{"formula": "HfNbAg3GeN", "sg": "P312", "xc": "ML-DFT-r2SCAN", "lowest principal unscreened plasma frequency [eV]": 2.57}
{"formula": "intermetallic SrNiCu2", "sg": "R3m, no. 160", "xc": "ML-DFT-r2SCAN", "small-sphere absorption in water over the 400–700 nm range [μm²/μm³]": 22.3}